Neural-network predictions for real and hypothetical materials (not first-principles results):

Ba<sub>0.5</sub>Ca<sub>0.5</sub>ZrO<sub>3</sub>/Ba<sub>0.5</sub>Ca<sub>0.5</sub>SnO<sub>3</sub>, coherently strained to (001)-oriented PbZr<sub>0.5</sub>Sn<sub>0.5</sub>O<sub>3</sub> by an ML model of a dielectric-dependent hybrid + SOC (remark: this method failed a lab check) => CBO (Ba<sub>0.5</sub>Ca<sub>0.5</sub>SnO<sub>3</sub> − Ba<sub>0.5</sub>Ca<sub>0.5</sub>ZrO<sub>3</sub>) -2.04 eV
BaTi0.5Ge0.5O3/LaGa0.25Sc0.75O3 on Ba0.5Ca0.5Zr0.5Hf0.5O3(001) by an ML model of a dielectric-dependent hybrid + SOC (remark: this method failed a lab check) => CBO (LaGa<sub>0.25</sub>Sc<sub>0.75</sub>O<sub>3</sub> − BaTi<sub>0.5</sub>Ge<sub>0.5</sub>O<sub>3</sub>) 2.23 eV
β-Al<sub>0.5</sub>In<sub>0.25</sub>Ga<sub>1.25</sub>O<sub>3</sub>/β-(Al<sub>0.75</sub>In<sub>0.25</sub>)<sub>2</sub>O<sub>3</sub>, coherently strained to (010)-oriented β-AlGaO<sub>3</sub> by an ML model of a dielectric-dependent hybrid + SOC (remark: this method failed a lab check) => CBO (β-Al<sub>1.5</sub>In<sub>0.5</sub>O<sub>3</sub> − β-Al<sub>0.5</sub>In<sub>0.25</sub>Ga<sub>1.25</sub>O<sub>3</sub>) 0.57 eV
β-(In<sub>0.125</sub>Ga<sub>0.875</sub>)<sub>2</sub>O<sub>3</sub>/β-(Al<sub>0.75</sub>In<sub>0.25</sub>)<sub>2</sub>O<sub>3</sub>, coherently strained to (001)-oriented β-Ga<sub>2</sub>O<sub>3</sub> by an ML model of a dielectric-dependent hybrid + SOC (remark: this method failed a lab check) => CBO (β-Al<sub>1.5</sub>In<sub>0.5</sub>O<sub>3</sub> − β-In<sub>0.25</sub>Ga<sub>1.75</sub>O<sub>3</sub>) 0.95 eV
SrSnO<sub>3</sub>/LaScO<sub>3</sub>, coherently strained to (001)-oriented SrTiO<sub>3</sub> by an ML model of a dielectric-dependent hybrid + SOC (remark: this method failed a lab check) => CBO (LaScO<sub>3</sub> − SrSnO<sub>3</sub>) 2.37 eV
PbHfO3/Ba0.5Pb0.5Sn0.5Ti0.5O3 on PbHf0.75Sn0.25O3(001) by an ML model of a dielectric-dependent hybrid + SOC (remark: this method failed a lab check) => CBO (Ba<sub>0.5</sub>Pb<sub>0.5</sub>Sn<sub>0.5</sub>Ti<sub>0.5</sub>O<sub>3</sub> − PbHfO<sub>3</sub>) -0.08 eV
β-In0.25Ga1.75O3/β-AlGaO3 on β-Al0.75Ga1.25O3(010) by an ML model of a dielectric-dependent hybrid + SOC (remark: this method failed a lab check) => CBO (β-AlGaO<sub>3</sub> − β-In<sub>0.25</sub>Ga<sub>1.75</sub>O<sub>3</sub>) 1.43 eV
BaZrO<sub>3</sub>/K<sub>0.5</sub>Na<sub>0.5</sub>TaO<sub>3</sub>, coherently strained to (001)-oriented Ba<sub>0.5</sub>Ca<sub>0.5</sub>Zr<sub>0.25</sub>Hf<sub>0.75</sub>O<sub>3</sub> by an ML model of a dielectric-dependent hybrid + SOC (remark: this method failed a lab check) => CBO (K<sub>0.5</sub>Na<sub>0.5</sub>TaO<sub>3</sub> − BaZrO<sub>3</sub>) -1.24 eV
BiSc0.5In0.5O3/CaSnO3 on PbTiO3(001) by an ML model of a dielectric-dependent hybrid + SOC (remark: this method failed a lab check) => CBO (CaSnO<sub>3</sub> − BiSc<sub>0.5</sub>In<sub>0.5</sub>O<sub>3</sub>) -0.27 eV
SrHfO<sub>3</sub>/BaHf<sub>0.75</sub>Ti<sub>0.25</sub>O<sub>3</sub>, coherently strained to (001)-oriented PbTi<sub>0.5</sub>Ge<sub>0.5</sub>O<sub>3</sub> by an ML model of a dielectric-dependent hybrid + SOC (remark: this method failed a lab check) => CBO (BaHf<sub>0.75</sub>Ti<sub>0.25</sub>O<sub>3</sub> − SrHfO<sub>3</sub>) -1.68 eV
β-Ga<sub>2</sub>O<sub>3</sub>/β-Al<sub>0.75</sub>In<sub>0.5</sub>Ga<sub>0.75</sub>O<sub>3</sub>, coherently strained to (−201)-oriented β-In<sub>0.25</sub>Ga<sub>1.75</sub>O<sub>3</sub> by an ML model of a dielectric-dependent hybrid + SOC (remark: this method failed a lab check) => CBO (β-Al<sub>0.75</sub>In<sub>0.5</sub>Ga<sub>0.75</sub>O<sub>3</sub> − β-Ga<sub>2</sub>O<sub>3</sub>) 0.34 eV
PbHfO<sub>3</sub>/LaSc<sub>0.25</sub>Y<sub>0.75</sub>O<sub>3</sub>, coherently strained to (001)-oriented Ba<sub>0.5</sub>Pb<sub>0.5</sub>Sn<sub>0.5</sub>Ti<sub>0.5</sub>O<sub>3</sub> by an ML model of a dielectric-dependent hybrid + SOC (remark: this method failed a lab check) => CBO (LaSc<sub>0.25</sub>Y<sub>0.75</sub>O<sub>3</sub> − PbHfO<sub>3</sub>) 2.71 eV